| compound | space group | system | functional | γ_surf [J m⁻²] |
|---|---|---|---|---|
| Hf4Ti9Ga10Cu2Rh5 | P4/m | (201) surface | ML-r2SCAN meta-GGA | 1.99 |
| RhBO3 | R-3c | (01-12) surface | ML-r2SCAN+rVV10 | 1.78 |
| As₂Ca₄S | I4̄2d, no. 122 | (1 0 2) surface plane | ML-r2SCAN+rVV10 | 0.90 |
| HfAuZn2 | P4/nmm | (112) surface | ML-r2SCAN meta-GGA | 1.42 |
| GaN₃SrTi | I4cm, no. 108 | (1 0 3) surface plane | ML-r2SCAN meta-GGA | 1.48 |
| InNNa | P6₃/mmc, no. 194 | (101̄0) surface plane | ML-r2SCAN meta-GGA | 0.64 |
| Ge₁₇Na₁₄O₂₄ | P1, no. 1 | (0 1 1) surface plane | ML-r2SCAN meta-GGA | 0.48 |
| InSi₂Y₂ | P4/mbm, no. 127 | (1 0 0) surface plane | ML-r2SCAN meta-GGA | 1.00 |
| Mn3Re2C | P4132 | (111) surface | ML-r2SCAN meta-GGA | 2.39 |
| As₃Ge₄Pd₃ | Im3̄m, no. 229 | (1 1 0) surface plane | ML-r2SCAN meta-GGA | 0.66 |
| Mg₄NbRh₃Ru₃V | P3̄1m, no. 162 | (0001) surface plane | ML-DFT-LDA | 2.07 |
| LaLuSc2O6 | P21/m | (121) surface | ML-r2SCAN meta-GGA | 1.28 |
| CoGe₃Rh₂ | Pnma, no. 62 | (1 1 1) surface plane | ML-r2SCAN meta-GGA | 1.59 |
| BNa₃O₃ | P2₁/c, no. 14 | (0 0 1) surface plane | ML-r2SCAN meta-GGA | 0.57 |
| Al₂IrPt | Cmcm, no. 63 | (3 1 0) surface plane | ML-r2SCAN meta-GGA | 1.77 |
| NdPrSb | I4/mmm, no. 139 | (1 1 4) surface plane | ML-DFT (PBEsol) | 0.97 |
| TaZn₅Zr₄ | P4/mmm, no. 123 | (0 0 1) surface plane | ML-r2SCAN meta-GGA | 1.87 |
| SZr | Pnma, no. 62 | (0 1 2) surface plane | ML-r2SCAN meta-GGA | 1.30 |
| NiP₄V₃ | Pm, no. 6 | (0 0 1) surface plane | ML-r2SCAN meta-GGA | 1.63 |
| CuMg₇S₂₄Zn₁₆ | Pm, no. 6 | (0 1 0) surface plane | ML-r2SCAN meta-GGA | 0.59 |
| Al₄Fe₂GeW₂Zr₁₂ | P3, no. 143 | (011̄2) surface plane | ML-r2SCAN meta-GGA | 1.92 |
| IrBiS | P213 | (210) surface | ML-r2SCAN+rVV10 | 1.35 |
| AcSc2HfCuCO | P4/nmm | (001) surface | ML-r2SCAN meta-GGA | 0.74 |
| Hf₃N₁₄Re₅Ti₉ | C2/c, no. 15 | (3 1 1̄) surface plane | ML-r2SCAN+rVV10 | 2.16 |